Calculated results with some random noise added

With approximate HSE, we obtain for the Mg-C pair (Mg_Si–Cᵢ) in 4H-silicon carbide (P6₃mc, hexagonal) (remark: Mg_Si–C_i can rearrange into a lower defect) a binding energy (positive if they attract) (Mg_Si(-2) + C_i(+1) → Mg_Si–C_i(-1)) of 1.68 eV.